Estimates, from a fitted model

For each compound: ML-estimated band gap [eV]; ML-estimated bulk modulus [GPa]; ML-estimated formation enthalpy [eV/atom]; ML-estimated Debye temperature [K]
PdTeSe$_2$F$_6$ | 2.2 20.0 -1.54 180
SnAgIn$_2$KS$_6$ | 2.2 27.1 -0.74 190
Zr$_3$Ca$_4$Se$_{14}$ (No. 15) | 1.2 45.0 -1.49 230
BiSe0.98S0.02I | 1.3 22.7 -0.35 130
Y4GaBiS9 (Aea2) | 2.0 67 -1.76 290
Se0.9S0.1Br | 2.3 9.9 -0.16 120
LaLiSnS2.72Te1.28 | 1.8 34.4 -1.32 220
ScAsS$_4$ | 2.2 27.0 -0.89 260
In$_{0.49}$Ga$_{0.51}$N (No. 186) | 1.8 159 -0.38 480
Ba$_2$InSb$_{0.8}$As$_{0.2}$O$_6$ | 3.1 159 -2.50 470
K6Zr2O7 | 4.4 45.5 -2.53 330
FeMg$_2$ClO$_3$ (No. 129) | 2.3 92 -2.37 470
SrKPSe$_4$ | 2.8 20.9 -1.16 180
Rb6Ba9Zr2S16 | 3.0 32.4 -2.05 210
Sm$_{1.75}$Rh$_{0.25}$O$_3$ | 2.5 156 -3.42 390
FeCa$_2$BrO$_3$ | 2.2 78 -2.59 360
PrCrO2.3S0.7 (Pnma) | 2.0 146 -2.82 450
CsScS3 | 2.2 31.2 -1.63 230
BiYSSeO | 0.60 68 -1.81 220
AgTaS$_2$O$_7$ | 3.6 39.0 -1.70 310
PbCr$_2$Li$_2$O$_8$ | 2.1 49.6 -1.86 310
ordered Al$_{0.8}$In$_{0.2}$P | 2.4 83 -0.69 450
LiTmSe$_2$ | 2.9 45.4 -1.90 250
Mn$_{0.97}$Ti$_{0.03}$O | 3.7 149 -2.02 500